Machine-learning estimates, not calculations

Task: estimate the surrogate r2SCAN+rVV10 result for a rhombohedral strontium nitride bromide (10$\bar{1}$4)/trigonal SrMg$_{2}$N$_{2}$(0001) junction.
Answer: work per unit area to separate the interface into two free surfaces 0.59 J/m²

Task: estimate the surrogate r2SCAN+rVV10 result for a cubic TbMg(100)/cubic silver oxide (100) junction (remark: this method failed a lab check: work of separation).
Answer: work per unit area to separate the interface into two free surfaces 4.74 J/m²

Task: estimate the surrogate r2SCAN+rVV10 result for a tetragonal Ba$_{2}$Nb$_{5}$O$_{9}$(001)/cubic strontium fluoride (111) junction (remark: this method failed a lab check: work of separation).
Answer: work per unit area to separate the interface into two free surfaces 0.7 J/m²

Task: estimate the surrogate r2SCAN+rVV10 result for a cubic Co$_{2}$MnAl(100)/cubic lithium(100) junction.
Answer: work per unit area to separate the interface into two free surfaces 2.31 J/m²